Machine-learning estimates, not calculations

1. cubic ZnS(110) deposited on orthorhombic PtO$_{2}$(110): ML-r2SCAN+rVV10 ideal work of separation (W$_{sep}$) 1.28 J m⁻²
2. rhombohedral PdCoO$_{2}$(0001) deposited on hexagonal Ru$_{7}$B$_{3}$(0001): ML-r2SCAN+rVV10 ideal work of separation (W$_{sep}$) 4.76 J m⁻²
3. half-Heusler ThNiSn(100) deposited on cubic Na$_{2}$S(110): ML-r2SCAN+rVV10 ideal work of separation (W$_{sep}$) 0.82 J m⁻²
4. Pm-3m TiIr3(100) on Pm-3m TmMg(100): ML-r2SCAN+rVV10 ideal work of separation (W$_{sep}$) 4.73 J m⁻²
5. fcc Cu(111) deposited on trigonal SiTe$_{2}$(10$\bar{1}$0): ML-r2SCAN+rVV10 ideal work of separation (W$_{sep}$) 1.36 J m⁻²
6. β-Ba$_{2}$TiO$_{4}$(001) deposited on trigonal La$_{2}$O$_{2}$S(01$\bar{1}$1): ML-r2SCAN+rVV10 ideal work of separation (W$_{sep}$) 0.81 J m⁻²
7. hexagonal Ru(0001) deposited on D8m V$_{5}$Si$_{3}$(110): ML-r2SCAN+rVV10 ideal work of separation (W$_{sep}$) 5.69 J m⁻²
8. I4/m CsAgO(110) on P-3m1 HfS2(0001): ML-r2SCAN+rVV10 ideal work of separation (W$_{sep}$) 0.37 J m⁻²
9. Pbcn W2C(010) on P63/mmc Co(10-11): ML-r2SCAN+rVV10 ideal work of separation (W$_{sep}$) 4.65 J m⁻²
10. MAX-phase Ti$_{2}$GaN(0001) deposited on tetragonal Sn(100): ML-r2SCAN+rVV10 ideal work of separation (W$_{sep}$) 3.33 J m⁻²
11. Zn(0001) bonded to HfO$_{2}$(100) (polar orthorhombic hafnia type): ML-r2SCAN+rVV10 (remark: this method failed a lab check: a work of adhesion's change between two substrates) separation work 0.56 J m⁻²
12. cubic TmMg(110) deposited on chalcopyrite CaGeN$_{2}$(110): ML-r2SCAN+rVV10 (remark: this method failed a lab check: work of separation) ideal work of separation (W$_{sep}$) 2.37 J m⁻²
13. orthorhombic Cu$_{3}$Sn(001) deposited on cubic SrS(100): ML-r2SCAN+rVV10 (remark: this method failed a lab check: work of separation) ideal work of separation (W$_{sep}$) 0.73 J m⁻²
14. AlB2-type YSi$_{2}$(11$\bar{2}$0) deposited on hexagonal Ti(10$\bar{1}$1): ML-r2SCAN+rVV10 ideal work of separation (W$_{sep}$) 3.08 J m⁻²
15. cubic TiC(100) deposited on cubic PrB$_{6}$(111): ML-r2SCAN+rVV10 ideal work of separation (W$_{sep}$) 1.79 J m⁻²
16. Pt(001) bonded to V-terminated 211 MAX-type V$_{2}$AlC(0001): ML-r2SCAN+rVV10 (remark: this method has passed no lab check, and failed one on pairs that react) separation work 6.11 J m⁻²